- a-SiO₂/a-HfO₂ (oxide layer: 75% V + 25% Ba): ML-r2SCAN (remark: a learned potential made the glass; this method failed a lab check; the HfO2 is largely crystalline) ΔVth -0.594 V
- a-SiO₂/a-HfO₂ (oxide layer: 75% Zr + 25% Sn): ML-r2SCAN (remark: a learned potential made the glass; this method failed a lab check; the HfO2 is largely crystalline) ΔVth -0.140 V
- a-SiO₂/a-HfO₂ (oxide layer: 75% Ca + 25% La): ML-r2SCAN (remark: a learned potential made the glass; this method failed a lab check; the HfO2 is largely crystalline) ΔVth -0.832 V
- a-SiO₂/a-HfO₂ (oxide layer: 75% Lu + 25% Pr): ML-r2SCAN (remark: a learned potential made the glass; this method failed a lab check; the HfO2 is largely crystalline) ΔVth -0.337 V